Machine-learning estimates, not calculations

crystal	functional	remark	work of separation [J/m2]
Cr(110) (Im-3m)/LaGa2(10-11) (P6/mmm) interface	ML-estimated r2SCAN+rVV10	-	2.66
BaTiO3(110) (P4mm)/GdScO3(001) (Pnma) interface	ML-estimated r2SCAN+rVV10	-	2.85
GdGaO3(100) (Pnma)/Sc2Se3(001) (Fddd) interface	ML-estimated r2SCAN+rVV10	-	1.36
Ru4Si3(001) (Pnma)/CaZnF4(101) (I41/a) interface	ML-estimated r2SCAN+rVV10	this method failed a lab check: work of separation	1.3
RbN3(112) (I4/mcm)/BaTiO3(100) (P4mm) interface	ML-estimated r2SCAN+rVV10	-	0.73
Co2FeAl(100) (Fm-3m)/Co(10-10) (P63/mmc) interface	ML-estimated r2SCAN+rVV10	-	4.37
TaNi3(001) (Pmmn)/Sc2Se3(001) (Fddd) interface	ML-estimated r2SCAN+rVV10	this method failed a lab check: work of separation	1.59
P2/c ScNbO4(010) on I4/mmm OsAl2(001)	ML-estimated r2SCAN+rVV10	-	1.79
PdAs2(100) (Pa-3)/Ba2SnO4(001) (I4/mmm) interface	ML-estimated r2SCAN+rVV10	this method failed a lab check: work of separation	0.77
CaSnO3(001) (Pnma)/InF3(01-12) (R-3c) interface	ML-estimated r2SCAN+rVV10	-	1.81
GaN(110) (F-43m)/Cu3TaS4(110) (P-43m) interface	ML-estimated r2SCAN+rVV10	-	0.98
TiTc(100) (Pm-3m)/CrSi2(10-10) (P6222) interface	ML-estimated r2SCAN+rVV10	this method failed a lab check: work of separation	6.19
PaIr3(100) (Pm-3m)/Cu6Sn5(110) (C2/c) interface	ML-estimated r2SCAN+rVV10	-	3.96
NbIr(110) (P4/mmm)/MoSe2(0001) (P63/mmc) interface	ML-estimated r2SCAN+rVV10	this method failed a lab check: work of separation	1.6
CuMnAs(100) (P4/nmm)/SnO(001) (P4/nmm) interface	ML-estimated r2SCAN+rVV10	this method failed a lab check: work of separation	0.76
MoO2(001) (P42/mnm)/NbAs(001) (I41md) interface	ML-estimated r2SCAN+rVV10	-	3.91
F-43m BAs(110) on Fm-3m CdF2(111)	ML-estimated r2SCAN+rVV10	-	1.52
I4/mmm Ba2SnO4(001) on C2/c Ba2ZnO3(001)	ML-estimated r2SCAN+rVV10	-	0.62
Pmc21 AlInN2(100) [wurtzite (11-20)] on Ibam SiS2(110)	ML-estimated r2SCAN+rVV10	-	0.3
Zr(0001) (P63/mmc)/Nb3Au(100) (Pm-3n) interface	ML-estimated r2SCAN+rVV10	-	3.95
Mn2Au(001) (I4/mmm)/HfW2(110) (Fd-3m) interface	ML-estimated r2SCAN+rVV10	-	4.61
interface between Ce(111) and C49-structured TiSi2(010)	ML-estimated r2SCAN+rVV10	this method has passed no lab check, and failed one on pairs that react	2.75
interface between Ca(001) and HfSiO4(101)	ML-estimated r2SCAN+rVV10	this method failed a lab check: a work of adhesion's change between two substrates	1.62
SrMg(110) (Pm-3m)/PtGe(011) (Pnma) interface	ML-estimated r2SCAN+rVV10	-	2.23
NbGa3(101) (I4/mmm)/ScGe(001) (Cmcm) interface	ML-estimated r2SCAN+rVV10	-	2.2
P63/mmc NbSe2(0001) on Fm-3m NaBr(110)	ML-estimated r2SCAN+rVV10	this method failed a lab check: work of separation	0.24
P21212 Pd7Se4(110) on P42/mnm IrO2(100)	ML-estimated r2SCAN+rVV10	-	1.71
LaSeF(10-12) (P63/mmc)/Ca3PN(110) (Pm-3m) interface	ML-estimated r2SCAN+rVV10	-	1.36
Pt(110) (Fm-3m)/ZrNi3(10-10) (P63/mmc) interface	ML-estimated r2SCAN+rVV10	-	4.99
Au(100) (Fm-3m)/YCu5(10-10) (P6/mmm) interface	ML-estimated r2SCAN+rVV10	-	3.29
NbN(10-11) (P-6m2)/AlNbO4(001) (C2/m) interface	ML-estimated r2SCAN+rVV10	this method failed a lab check: work of separation	2.02
Ir(001) on NbO(110) (niobium monoxide structure)	ML-estimated r2SCAN+rVV10	this method has passed no lab check, and failed one on pairs that react	4.2